Machine-learning estimates, not calculations

When a LaScO₃ (001)/ZnGa₂O₄ (110) junction is calculated with surrogate r2SCAN+rVV10, the work of separation W_sep is 2.7 J/m².
We ran surrogate r2SCAN+rVV10 on Cmcm CaAg(010) on I4/mcm Ta5Si3(211) and found that its work of separation W_sep is 2 J/m².
When a Ru₄Si₃ (001)/In₄Se₃ (100) junction is calculated with surrogate r2SCAN+rVV10 (remark: this method failed a lab check: work of separation), the work of separation W_sep is 1.8 J/m².
We ran surrogate r2SCAN+rVV10 on the In (101)–BaO-terminated BaTiO₃ (001) (cubic perovskite structure) interface (remark: this method failed a lab check: a work of adhesion's change between two substrates) and found that its work of separation W_sep is 0.5 J/m².
We ran surrogate r2SCAN+rVV10 on Pm-3m TiRe(100) on Pm-3m FeNi3(100) and found that its work of separation W_sep is 5.1 J/m².
When a TaC (100)/HgIn (112̄0) junction is calculated with surrogate r2SCAN+rVV10, the work of separation W_sep is 1.2 J/m².
We ran surrogate r2SCAN+rVV10 on a hexagonal Co (0001)/TlBiTe₂ (0001) junction (remark: this method failed a lab check: work of separation) and found that its work of separation W_sep is 0.6 J/m².
When a BaNb₄O₆ (001)/Ir (110) junction is calculated with surrogate r2SCAN+rVV10, the work of separation W_sep is 2.3 J/m².
When a Cr (100)/NbP (101) junction is calculated with surrogate r2SCAN+rVV10, the work of separation W_sep is 3.7 J/m².
We ran surrogate r2SCAN+rVV10 on a TiIr₃ (100)/SrMnO₃ (100) junction (remark: this method failed a lab check: work of separation) and found that its work of separation W_sep is 4.1 J/m².
We ran surrogate r2SCAN+rVV10 on Fd-3m LaNi2(111) on P-421c Pd4Se(100) and found that its work of separation W_sep is 3.7 J/m².
We ran surrogate r2SCAN+rVV10 on a Bi (0001)/Hf₃AlN (001) junction and found that its work of separation W_sep is 1.4 J/m².
When a NbP (103)/CaPdF₆ (101̄1) junction is calculated with surrogate r2SCAN+rVV10 (remark: this method failed a lab check: work of separation), the work of separation W_sep is 2.1 J/m².
We ran surrogate r2SCAN+rVV10 on a 1T'-MoTe₂ (001)/Nb₂GaC (0001) junction and found that its work of separation W_sep is 2.1 J/m².
When the CuPd (110)–ZrC (001) (rock salt structure) interface is calculated with surrogate r2SCAN+rVV10 (remark: this method has passed no lab check, and failed one on pairs that react), the work of separation W_sep is 2.8 J/m².
When Pnma PtGe(001) on Fm-3m Rh(100) is calculated with surrogate r2SCAN+rVV10, the work of separation W_sep is 3.7 J/m².